formula & space group & case & method & remark & result \\
\hline
OsTl/a-Al₂O₃ gate stack & - & - & ML-r2SCAN meta-GGA & a learned potential made the glass & unrelaxed work of separation 0.3 J/m² \\
RuAsP & Pmn2₁, orthorhombic & substitutional O on the P site, at the allowed chemical potentials that minimize its formation energy & ML-r2SCAN with HSE06 band edges & further charges may be stable & formation energy with Fermi level in mid gap 2.4 eV \\
TbSbSe₃ & R3m, rhombohedral & - & ML-rev-vdW-DF2 & 4f levels left out & predicted band gap 0.7 eV \\
SrCaSn(100) (Pnma)/Zn₂SiO₄(123̄1̄) (R3̄), fit 3 & - & - & ML-r2SCAN+rVV10 & this method failed a lab check & work of separation 2.1 J/m² \\
Ni₃Pt₂Cu & C2/m, monoclinic & - & ML-r2SCAN meta-GGA & - & plasma frequency 5.0 eV \\
Na₂SeO₃ & P3̄, trigonal & (0001) face & ML-r2SCAN meta-GGA & - & ionization potential 4.9 eV \\
BaGeWO₆ & P3̄1c, trigonal & - & ML-r2SCAN meta-GGA & - & electronic permittivity by r2SCAN 3.9 \\
Ta₅Te₄ & I4/m, tetragonal & - & ML-DFT (PBEsol) & - & shear modulus 47 GPa \\
Nb2ZnAg8Sb2Rh8 & Pm & - & ML-r2SCAN+rVV10 & - & energy of formation -0.2 eV per atom \\
Ni(001) in contact with monoclinic tungsten trioxide-type WO₃(010) & - & - & ML-r2SCAN+rVV10 with HSE06 band edges & - & electron barrier 0.0 eV \\
PdCoMg₂ & C2/m, monoclinic & - & ML-r2SCAN meta-GGA & - & plasma frequency 4.0 eV \\
K₁₆TeAs₃O₁₄F₇ & Imm2, orthorhombic & - & ML-r2SCAN meta-GGA & - & hole mass 22 m_e \\
amorphous Si56La21B12Ge11 oxide & - & - & ML-r2SCAN meta-GGA & a learned potential made the glass & static dielectric constant 8 \\
Zn(0001) in contact with scheelite-type CaWO₄(112) & - & - & ML-r2SCAN+rVV10 with HSE06 band edges & - & electron barrier 1.2 eV \\
RhZn₈ & I4/mmm, tetragonal & (101) face & ML-r2SCAN meta-GGA & - & work function 4.3 eV \\
Zr₄TiIn₅Cu₉Sn₃ & P4/mmm, tetragonal & - & ML-r2SCAN meta-GGA & - & mean linear thermal expansion at 300 K 14 ppm/K \\
Sr3MnO4 & Pmn21 & - & ML-r2SCAN meta-GGA & - & electronic permittivity 3.7 \\
Hf₄CSi₃ & P2₁/m, monoclinic & - & ML-r2SCAN meta-GGA & - & mean linear thermal expansion at 300 K 7 ppm/K \\
HfRu(110) (Pm3̄m)/Si(111) (Fd3̄m) stack & - & - & ML-r2SCAN+rVV10 with HSE06 band edges & this method failed a lab check & electron barrier 0.5 eV \\
Rh2Pd5Cu & Cmmm & (100) surface & ML-r2SCAN meta-GGA & - & surface energy 1.8 J/m² \\
Mg₄Al₄Ga₂Ni & Amm2, orthorhombic & - & ML-r2SCAN meta-GGA & - & plasma frequency 5.3 eV \\
Ba2CoSn18Bi4Ru2 & P-62m & - & ML-r2SCAN+rVV10 & - & shear modulus 22 GPa \\
UTi3Fe4 & Ccc2 & - & ML-r2SCAN meta-GGA & - & bulk modulus 112 GPa \\
Ga₀.₈₁₂₅In₀.₁₈₇₅As/MgSe₀.₁₈₇₅S₀.₈₁₂₅ heterojunction (substrate: MgS(001)) & - & - & ML-HSE06 + SOC & this method failed a lab check & hole barrier from the first layer into the second 2.3 eV \\
Sr₂Co(OH)₆ & P2₁/c, monoclinic & - & ML-HSE06 hybrid DFT & - & electronic permittivity 2.9 \\
AlP(110) (F4̄3m)/Ru(0001) (P6₃/mmc) & - & - & ML-r2SCAN+rVV10 & this method failed a lab check & work of separation 3.0 J/m² \\
Cd₃BeSe₄ & P4̄3m, cubic & substitutional Mg on the Be site & ML-r2SCAN+rVV10 with HSE06 band edges & further charges may be stable & transition level above valence band (+1/0) 0.0 eV \\
amorphous 41.3SiO₂-25TiO₂-25SrO-8.7Al₂O₃ (mol%) & - & - & ML-r2SCAN+rVV10 & a learned potential made the glass & density 3.3 g/cm³ \\
BaAc₁₄SbTe₇O₁₇ & P2₁/c, monoclinic & - & ML-r2SCAN+rVV10 & - & predicted band gap 0.7 eV \\
Fm-3m Li3Sb(111) on Fm-3m Mg2Si(111) & - & - & ML-r2SCAN+rVV10 with HSE06 band edges & - & valence offset (film less substrate) 0.1 eV \\
In(101) in contact with X2 oxyorthosilicate-type Y₂SiO₅(1̄11) & - & - & ML-r2SCAN+rVV10 & this method failed a lab check & work of separation 0.7 J/m² \\
film of ScNiGa₂ on Ge(111) & - & - & ML-r2SCAN meta-GGA & - & interface energy 0.5 J/m² \\